formula, space group, theory, remark, result
Zr3Ti3PN, #223, ML-r²SCAN, -, bare plasma frequency ω_pl 3.00 eV
MoCrBe4 (10-13), #164, ML-r²SCAN, -, work function Φ 4.52 eV
TiGaSn2Ge, #75, ML-r²SCAN, -, modulus of elasticity in shear 39.2 GPa
a-AlSmO3/monolayer MoS2 interface, -, ML-r2SCAN with hybrid band edges, a learned potential made the glass; this method failed a lab check; 4f levels left out, conduction band discontinuity (barrier for electrons) 3.16 eV
SrN, #12, ML-HSE, -, predicted VBM–CBM gap 0.73 eV
amorphous tellurium titanium bismuth silicon oxide (Te0.65Ti0.14Bi0.11Si0.1O1.945), -, ML-r²SCAN, a learned potential made the glass, static k value 20.9
"amorphous Se-Ge-Ga-Si (12 at.% Ge, 8 at.% Ga and 4 at.% Si, balance Se)", -, ML-HSE, a learned potential made the glass, predicted band gap excluding tail states 2.19 eV
amorphous titanium calcium bismuth silicon oxide (Ti0.49Ca0.32Bi0.12Si0.07O1.62), -, ML-r2SCAN+rVV10, a learned potential made the glass, Young modulus 87 GPa